According to ML-r2SCAN+rVV10, C$_{30}$H$_{28}$N$_4$ [P$\bar{1}$] has a formation energy of 0.0 eV/atom.
According to ML-r2SCANh, LiBe4As3 [R3m] has a formation energy of -0.3 eV/atom.
At the ML-r2SCAN level, Li2Al3Si3HgO13 [Imm2] shows a formation energy of -2.7 eV/atom.
According to ML-r2SCAN, TiBi$_7$Rh$_7$S$_{15}$ [R$\bar{3}$m] has a formation energy of -0.6 eV/atom.